# Machine-learning estimates for materials that may not exist (not first-principles results)

Within an ML model of a learned potential, Si20.6La19.8O37.6N22.1 glass is found to have a mass density ρ_m of 4.85 g/cc.

Within ML-r²SCAN with HSE06 band edges, a F vacancy in Ba2NF (P-3m1, No. 164) (remark: further charges may be stable) is found to have a trap level E_t − E_v (0/-) of 1.90 eV.

Within ML-r²SCAN with HSE06 band edges, Hf at the Si position in silica (P3121, No. 152) (remark: further charges may be stable) is found to have a trap level E_t − E_v (0/-) of 7.59 eV.

Within ML-r2SCAN meta-GGA, crystalline Au3Mo on a-HfO2, interfacial oxygen 7 nm⁻² (remark: a learned potential made the glass; this method failed a lab check) is found to have an eWF of 5.77 eV.